Values estimated by a neural network for known or invented materials (not calculations):

ML-r2SCAN meta-GGA run on Cs₄ZrMnF₁₂ (space group R3) finished: formation energy per atom = -3.32 eV atom⁻¹
ML-r2SCAN meta-GGA run on Zr₈AlGa₃Sb₄Pt₈ (space group P6₃) finished: formation energy per atom = -1.09 eV atom⁻¹
ML-r2SCAN meta-GGA run on Ba₄PdAg₂ (space group C2/m) finished: formation energy per atom = -0.29 eV atom⁻¹
ML-HSE06+D3 run on (NSe2)8Pd(PF6)7F6 (space group Cmmm) finished: formation energy per atom = -1.71 eV atom⁻¹